# Machine-learning estimates for real and hypothetical materials (not first-principles results)

Y8Mo2Ir (C2/m), Mo and Y on each other's sites, charge: 0
functional: ML-DFT-r2SCAN
ΔE for site exchange of a nearby atom pair: 2.15 eV

Cu3 In1 Nb12 O22 Pb2 (Pmmm), In/Cu site exchange, charge: 0
functional: ML-DFT-r2SCAN
ΔE for site exchange of a nearby atom pair: 1.81 eV